Neural-network predictions for materials that may not exist.

crystal & space group & functional & below-bandgap Fresnel reflectance \\
\hline
Mn13Ga4Pa2Si2O28 & C2/m & ML-DFT-HSE06 & 0.104 \\
C12H8Cl2O9Pb2S2 & P-1 & ML-DFT-HSE06 & 0.081 \\